Machine-learning estimates, not calculations

Calculations on the tetragonal Hf2Si(001)/monoclinic Cu2GeSe3(010) interface with estimated r²SCAN+rVV10 (remark: this method failed a lab check: work of separation) yield a work of separation of 3.2 J m⁻².
With estimated r²SCAN+rVV10, we obtain for the β-TeO3(01-12)/orthorhombic SrCaSn(100) interface a work of separation of 4.1 J m⁻².
Calculations on the orthorhombic SrZnO2(001)/hexagonal YSF(0001) interface with estimated r²SCAN+rVV10 yield a work of separation of 1.4 J m⁻².
With estimated r²SCAN+rVV10, we obtain for the hexagonal BaAg5(10-10)/trigonal BaZnO2(10-10) interface (remark: this method failed a lab check: work of separation) a work of separation of 1.5 J m⁻².